Approximate values from a learned model for materials that may not exist (not calculations)

compound, space group, system, theory, γ_surf [J/m2]
Ge2SbAs3 (011), Immm, -, ML-LDA, 0.5
SrHgZn4, P-6m2, (10-10) surface, ML-r2SCAN, 0.8
Cu2TaNp6S5 (001), P4/nmm, -, ML-r2SCAN+rVV10, 0.9
Br3F5 (0001), P31m, -, ML-r2SCAN+rVV10, 0.1
LaK2AtO6 (110), Fm-3m, -, ML-r2SCAN, 0.8
SbTaReO6, Pna21, (010) surface, ML-r2SCAN, 0.8
TiLaSe3 (101), Pnma, -, ML-r2SCAN+rVV10, 0.7
Sc3Al3As2Pd2O16 (21-30), P63mc, -, ML-r2SCAN, 1.4
Sc3BSe6 (11-1), P1, -, ML-r2SCAN+rVV10, 0.5
Ag2Cu3Al2PSe4S4 (11-1), C2/c, -, ML-r2SCAN, 0.3
NaCs3Sb2 (10-2), C2/c, -, ML-r2SCAN+rVV10, 0.3
K7Mo3O13, P1, (11-2) surface, ML-r2SCAN+U, 0.3